# Output of a DFT surrogate (not calculations)

We ran ML-DFT-HSE06 on yellow thallium monoiodide and found that its ε∞ is 6.3.
When SrSc2Ta2O10 (C2/c, monoclinic) is calculated with ML-DFT-r2SCAN, the ε∞ (r2SCAN) is 4.1.
We ran ML-DFT-HSE06 on Ba2LaNbO6 (I4/m, tetragonal) and found that its ε∞ is 4.2.
We ran ML-DFT-r2SCAN on CaInAlS4 (Cmcm, orthorhombic) and found that its ε∞ is 4.7.
We ran ML-DFT-r2SCAN on La2Nb4O13 (C2/m, monoclinic) and found that its ε∞ is 5.0.
When LiBaMgGaSe4 (I-4, tetragonal) is calculated with ML-DFT-r2SCAN, the ε∞ (r2SCAN) is 5.2.
We ran ML-DFT-HSE06 on La2MoO6 (P-3m1) and found that its ε∞ is 4.7.
We ran ML-r2SCAN+U and HSE06 on Mn3Zn2FeO8 (Cm, monoclinic) and found that its ε∞ is 5.0.
We ran ML-DFT-r2SCAN on RhAlS3 (I-4m2) and found that its ε∞ (r2SCAN) is 8.
We ran ML-HSE06, on the structure from r2SCAN+rVV10 on Pb2NiO2Cl2 (C2/m, monoclinic) and found that its HSE06 electronic dielectric constant is 4.8.
We ran ML-r2SCAN+U and PBEsol+U on BiMnSbO6 (P-31c, trigonal) and found that its ε∞ is 6.9.
We ran ML-DFT-r2SCAN on calcium wolframate (Pnma, orthorhombic) and found that its ε∞ is 3.3.
We ran ML-DFT-HSE06 on In4Bi3Sb9Se24 (Cmm2) and found that its ε∞ is 12.
We ran ML-DFT-r2SCAN on MnAsInSbTe2 (Cc, monoclinic) and found that its ε∞ (r2SCAN) is 12.
When barium selenite (Pnma, orthorhombic) is calculated with ML-DFT-HSE06, the ε∞ is 3.1.
When CeRh3(AlO3)4 (P21, monoclinic) is calculated with ML-DFT-HSE06, the ε∞ is 5.0.